* trigonal BaGa2Ti2O8 (space group P-3): ML-r²SCAN shifted to the HSE06 gap refractive index at 589 nm (across c) 1.76
* CNdMo2O8 (space group I-4): ML-r²SCAN+U shifted to the HSE06 gap refractive index at 589 nm (across c) 2.32